Machine-learning estimates, not calculations

Compound	Theory	Remark	Ideal work of separation [J m⁻²]
NbP(101) [I41md]/Cs2HgO2(101) [I4/mmm]	estimated r2SCAN+rVV10	this method failed a lab check: work of separation	0.34
P63/mmc Ti3AlC2(0001) on Cmcm CaSO4(001)	estimated r2SCAN+rVV10	this method failed a lab check: work of separation	0.92
Ni3B(010) [Pnma]/CuPN2(100) [I-42d]	estimated r2SCAN+rVV10	this method failed a lab check: work of separation	3.83
interface between NiAl(110) and Hf-terminated aluminium diboride-structured HfB2(0001)	estimated r2SCAN+rVV10	this method has passed no lab check, and failed one on pairs that react	4.19
Pd2B(110) [Pnnm]/GaAs(110) [F-43m]	estimated r2SCAN+rVV10	this method failed a lab check: work of separation	1.38
Fm-3m NaI(100) on Pm-3m PbTiO3(100)	estimated r2SCAN+rVV10	-	0.44
Fd-3m ZnAl2S4(100) on Fm-3m RbBr(100)	estimated r2SCAN+rVV10	-	0.27
V(110) on WO3(010) (monoclinic tungsten trioxide structure)	estimated r2SCAN+rVV10	this method failed a lab check: a work of adhesion's change between two substrates	2.99
Gd2BiO2(103) [I4/mmm]/GeSe(100) [Pnma]	estimated r2SCAN+rVV10	this method failed a lab check: work of separation	0.7
Fe(110) on MoN(10−11) (δ-MoN structure)	estimated r2SCAN+rVV10	this method has passed no lab check, and failed one on pairs that react	4
RbO(011) [Immm]/K2Se(111) [Fm-3m]	estimated r2SCAN+rVV10	-	0.4
Fm-3m Ca(111) on R-3m Ba3As2O8(0001)	estimated r2SCAN+rVV10	this method failed a lab check: work of separation	0.61
TiAl3(112) [I4/mmm]/Ti(10-11) [P63/mmc]	estimated r2SCAN+rVV10	-	3.73
CuAu(001) [P4/mmm]/Cs2Se3(010) [Cmc21]	estimated r2SCAN+rVV10	this method failed a lab check: work of separation	1.18
DyH2(111) [Fm-3m]/Ta2C(0001) [P-3m1]	estimated r2SCAN+rVV10	-	2.59
Pt2Si(112) [I4/mmm]/Ir2Si(100) [Pnma]	estimated r2SCAN+rVV10	-	3.39
Be(0001) on SiO2(100) (rutile structure)	estimated r2SCAN+rVV10	this method failed a lab check: a work of adhesion's change between two substrates	0.15
P63/mmc Ti2AlC(0001) on Pm-3m SmRh(100)	estimated r2SCAN+rVV10	-	4.6
interface between Sn(100) and antifluorite-structured Na2O(110)	estimated r2SCAN+rVV10	this method failed a lab check: a work of adhesion's change between two substrates	0.96
P63/mmc Hf3Al3C5(0001) on P-3m1 SnS2(0001)	estimated r2SCAN+rVV10	this method failed a lab check: work of separation	2.2
Mo2C(010) [Pbcn]/PtTe2(0001) [P-3m1]	estimated r2SCAN+rVV10	-	1.92
TlInS2(0001) [P63/mmc]/BaTiO3(100) [Amm2]	estimated r2SCAN+rVV10	-	0.31
Pm-3n W(100) on Pnma Ru4Si3(001)	estimated r2SCAN+rVV10	-	5.22
Pm-3m Rb3AuO(110) on Fd-3m Si(110)	estimated r2SCAN+rVV10	-	0.68
TiGa3(001) [I4/mmm]/Ru2Si(010) [Pnma]	estimated r2SCAN+rVV10	-	4.18
RuAl(110) [Pm-3m]/Ti3SiC2(0001) [P63/mmc]	estimated r2SCAN+rVV10	-	5.03
P42/mnm CoGa3(001) on Cmcm YGe3(010)	estimated r2SCAN+rVV10	-	2.47
NiSb(0001) [P63/mmc]/YPt3(111) [Pm-3m]	estimated r2SCAN+rVV10	-	3.29
Y3GaO6(110) [Cmc21]/BaMg2P2(10-11) [P-3m1]	estimated r2SCAN+rVV10	-	1.03
Li(110) [Im-3m]/TiB2(10-12) [P6/mmm]	estimated r2SCAN+rVV10	-	2.79
La(111) on BN(110) (zinc blende structure)	estimated r2SCAN+rVV10	this method failed its lab check	1.77
NiTe2(0001) [P-3m1]/MgCN2(01-12) [R-3m]	estimated r2SCAN+rVV10	this method failed a lab check: work of separation	0.35